Surrogate-model predictions

Calculations on a Na interstitial beside a N atom occupying an O site in polar orthorhombic HfO2 with estimated HSE06 yield a stabilization energy of the pair in N_O(+1) + Na_i(+1) → N_O–Na_i(+2) of 0 eV.
With surrogate HSE06, we obtain for Cu occupying one Ga site next to the Al-on-Ga substitution in β-Ga2O3 in C2/m an energy lowering upon pairing, Al_Ga(0) + Cu_Ga(-1) → Al_Ga–Cu_Ga(-1) of 0.05 eV.
Calculations on Br on the O sublattice adjacent to Cl substituting for O in α-Al2O3 with ML-estimated HSE06 yield a binding energy (positive if they attract) (Br_O(+1) + Cl_O(+1) → Br_O–Cl_O(+2)) of 0.07 eV.
With surrogate HSE06, we obtain for a Mg_Zr substitution paired with substitutional S on the O sublattice in monoclinic ZrO2 a neutral complex dissociation energy of 3.1 eV.
With ML-HSE06, we obtain for Ta on the Al site beside a Ga atom occupying an Al site in wurtzite AlN an association energy for Ga_Al(0) + Ta_Al(0) → Ga_Al–Ta_Al(0) of 0.07 eV.
With estimated HSE06, we obtain for substitutional silicon on the nitrogen sublattice beside substitutional oxygen on the nitrogen sublattice in wurtzite GaN in P63mc a complex binding energy, O_N(+1) + Si_N(+1) → O_N–Si_N(+2) of -0.23 eV.
Calculations on a nearest-neighbor pair of an O vacancy and a Na_Si substitution in low quartz (SiO2) with ML-predicted HSE06 yield a pair binding energy at total charge +1 of 5.67 eV.
With estimated HSE06, we obtain for the In_Zn-P_Zn pair in wurtzite ZnO in P63mc an equilibrium binding energy at the valence band's top of -1.26 eV.
Calculations on Sc on Si's site next to interstitial Mn in diamond cubic Si in Fd-3m with ML-estimated HSE06 yield a binding energy for E_F pinned at the conduction band's bottom of 0.83 eV.
With ML-estimated HSE06, we obtain for Ca on Hf's site next to La on Zr's site in HfZrO4 in Pc (an ordered alloy) a binding energy (positive if they attract) (Ca_Hf(-2) + La_Zr(-1) → Ca_Hf–La_Zr(-3)) of -0.21 eV.
With surrogate HSE06, we obtain for the O-on-C substitution adjacent to Re on the C sublattice in 4H-SiC in P63mc a binding energy (positive if they attract) (O_C(0) + Re_C(0) → O_C–Re_C(0)) of 1.44 eV.
Calculations on the first-neighbour pair formed by P at a site normally held by O and Nb on the Zn sublattice in InGaZnO4 in P2/m (an ordered alloy) with surrogate HSE06 yield a binding energy (positive if they attract) (Nb_Zn(+2) + P_O(-1) → Nb_Zn–P_O(+1)) of 1.2 eV.